According to ML-r²SCAN, amorphous Fe57Nb13B13W17 (remark: a learned potential made the glass; the modulus is about 15% above a fully relaxed glass's) has a Young's modulus of 166 GPa.

According to ML-r2SCAN+rVV10, glassy (TiO₂)₀.₆₁(Y₂O₃)₀.₁₇₁(SiO₂)₀.₁₇₁(Ta₂O₅)₀.₀₄₉ (remark: a learned potential made the glass) has a Young's modulus of 111 GPa.

At the ML-r2SCAN+rVV10 level, glassy (La₂O₃)₀.₄₈₄(ZrO₂)₀.₄₁₃(Al₂O₃)₀.₁₀₃ (remark: a learned potential made the glass) shows a Young's modulus of 95 GPa.

According to ML-r2SCAN+rVV10, glassy Sb₁₂P₄₇Te₄₁ (at.%) (remark: a learned potential made the glass) has a Young's modulus of 24 GPa.